formula, theory, n-type barrier height [eV]
film of Rh(001) on SiC(110) (zinc blende structure), ML-r2SCAN+rVV10 with HSE06 band edges, 0.93
In(101) on HfGeO4(001) (scheelite structure), ML-r2SCAN+rVV10 with HSE06 band edges, 1.41